Machine-learning estimates.

InS (P63mc), neutral In vacancy, In-rich by ML-r2SCAN+rVV10 -> E_f 2.77 eV
Ge18Te59Se23 glass by ML-r2SCAN+rVV10 (remark: a learned potential made the glass) -> mass density (ρ) 5.14 g/cc